A fitted model's guesses for real and hypothetical materials (not calculations)

| Crystal | Method | Remark | Formation energy per atom [eV/atom] |
|---|---|---|---|
| amorphous In2O3–WO3–GeO2 (42.9 mol% In2O3, 54.3 mol% WO3, 2.9 mol% GeO2) | ML-r²SCAN+rVV10 | a learned potential made the glass | -2.02 |
| amorphous ZrO2–TiO2–PbO (61 mol% ZrO2, 20 mol% TiO2, 19 mol% PbO) | ML-r²SCAN+rVV10 | a learned potential made the glass | -3.27 |
| amorphous Fe39Co12Ta11B38 (at.%) | ML-r²SCAN | a learned potential made the glass | -0.09 |
| amorphous Zn44As15Se41 (at.%) | ML-r²SCAN+rVV10 | a learned potential made the glass | -0.52 |
| amorphous Ge8Te20S72 (at.%) | ML-r²SCAN+rVV10 | a learned potential made the glass | 0.04 |
| amorphous B2O3–La2O3–BaO (56.5 mol% B2O3, 17.4 mol% La2O3, 26.1 mol% BaO) | ML-r²SCAN+rVV10 | a learned potential made the glass | -2.98 |
| amorphous Cr46C54 (at.%, 2.836 g/cc) | ML-r²SCAN+rVV10 | a learned potential made the glass | 0.45 |
| amorphous Ga24Ge63S13 (at.%) | ML-r²SCAN+rVV10 | a learned potential made the glass | -0.03 |
| amorphous In2O3–SnO2–GeO2 (53.8 mol% In2O3, 33.8 mol% SnO2, 12.3 mol% GeO2) | ML-r²SCAN+rVV10 | a learned potential made the glass | -1.77 |
| amorphous Hf58Ni18B11P13 (at.%) | ML-r²SCAN | a learned potential made the glass | -0.52 |
| amorphous SiO2–Al2O3–P2O5 (78 mol% SiO2, 14 mol% Al2O3, 7.9 mol% P2O5) | ML-r²SCAN+rVV10 | a learned potential made the glass | -2.91 |
| amorphous Si32As13Se55 (at.%) | ML-r²SCAN+rVV10 | a learned potential made the glass | -0.28 |